# Neural-network predictions for known or invented materials

We ran ML-r2SCAN on the (010) face of NH4CoPO4·6H2O (Pmn2_1) and found that its E_surf is 0.29 J/m2.
We ran ML-r2SCAN on Mn3Ag3Ge4Se2 (P3m1) and found that its plasma energy ħω_p is 2.70 eV.
When a-GeSiTeS (atomic ratio Ge:Si:Te:S = 8:15:32:45) is calculated with ML-r²SCAN+rVV10 (remark: a learned potential made the glass), the energy of formation is -0.29 eV/atom.
We ran ML-DD-RSH-CAM on interstitial Cd in Cd2BeTe3 (Cmc21) (remark: further charges may be stable) and found that its donor level (+/0) above Ev is 1.46 eV.
When a TiH2/AlGaN2(0001) Schottky contact is calculated with ML-r²SCAN with HSE06 band edges (remark: this method failed a lab check), the electron injection barrier is 1.52 eV.
When a-Si–Sc–O–N (31.4 at.% Si, 5.1 at.% Sc, 49.5 at.% O and 14 at.% N) is calculated with ML-r2SCAN (remark: a learned potential made the glass), the predicted electronic gap counting tail states is 3.40 eV.
We ran ML-r²SCAN+rVV10 on the (10-11) face of Zn3Au2Sb (P-62m) and found that its WF is 4.51 eV.
When Rb on Cd's site in MgCdTe2 (Pmc21) is calculated with ML-r²SCAN+rVV10 with HSE06 band edges (remark: further charges may be stable), the acceptor level (0/-) above Ev is 0.48 eV.
When HfAlGe (P6_3/mmc) is calculated with ML-r2SCAN, the resistivity ρ at 300 K is 24.9 μΩ cm.
We ran ML-r2SCAN on BaTa/a-HfO2 (remark: a learned potential made the glass) and found that its unrelaxed work of separation is 2.33 J/m2.
We ran ML-r2SCAN on amorphous Si54Co28Ni11P7 (remark: a learned potential made the glass) and found that its mass density (ρ) is 5.49 g/cm³.
When BiSe3 (P-42_1m) is calculated with ML-r2SCAN, the predicted energy band gap is 0.38 eV.
We ran ML-r²SCAN+D4 on the (001) face of Y4Se3SCl4 (P2_1/m) and found that its ionisation energy is 6.47 eV.
When the Al_Pd–Pd_Al double antisite in Pd3Al (P6_3/mmc) (charge: 0) is calculated with ML-r2SCAN, the formation energy of a close antisite pair is 1.03 eV.
When NiIrTeO6 (P-31c) is calculated with ML-HSE06, the predicted energy band gap is 0.74 eV.
When a Ge0.96875Si0.03125/ZnSe heterostructure, coherently strained to (001)-oriented ZnS0.3125Se0.6875 is calculated with ML-HSE06 + SOC (remark: this method failed a lab check), the valence-band edge of Si0.03125Ge0.96875 above that of ZnSe is 1.54 eV.